Rough figures, taken from calculations and perturbed at random.

Estimated three-dimensional migration energy for diffusion of interstitial vanadium in GaAs (q = +2, unpaired electrons: 3) (approximate HSE06): 1.49 eV.
We report the approximate r²SCAN energy for Si-site substitution in the second atomic layer of Si with respect to the main interfacial site for the Si₀.₅Ge₀.₅/Si(110) heterojunction with Sn on an interfacial Ge or Si site (1.19×10¹⁴/cm²) (remark: the alloy is an ordered stand-in) as about -0.02 eV.
[approximate PBE0] The association energy (Zr_{Hf}× + V_{Hf}′′′′ → (Zr_{Hf}–V_{Hf})′′′′, positive = bound) for a Zr atom occupying a Hf lattice site paired with a Hf-site vacancy in ferroelectric orthorhombic HfO₂ (remark: Zr_Hf–v_Hf(-4) may not be converged; Zr_Hf–v_Hf can rearrange into a lower defect; v_Hf(-4) may not be converged; v_Hf can rearrange into a lower defect) is -0.26 eV.
In approximate r²SCAN, the E(solute at interface) − E(solute in bulk In₀.₅Ga₀.₅P) associated with the copper interstitial at the interface between In₀.₅Al₀.₅P and the In₀.₅Ga₀.₅P(001) substrate (0.78×10¹⁴/cm²) is about -0.17 eV.
Our approximate HSE06 estimate of the association energy (C_{O}•••• + F_{O}• → (C_{O}–F_{O})•••••, positive = bound) for a C atom occupying an O lattice site paired with a F atom occupying an O lattice site in HfZrO₄ (Pc, ordered alloy phase) (remark: the host may rearrange around C_O–F_O(+5); the host may rearrange around C_O(+4)) is -0.64 eV.
We report the approximate HSE06 association energy (S_{C}•• + vanadium_{Si}′ → (S_{C}–vanadium_{Si})•, positive = bound) for a S atom occupying a C lattice site paired with a vanadium atom occupying a Si lattice site in 4H-SiC as 1.6 eV.
Modelling Mg on C's site next to P on C's site in C (Fd-3m) with approximate HSE06, one finds that the association energy (neutral pair from neutral constituents, positive = bound) is 4.42 eV.
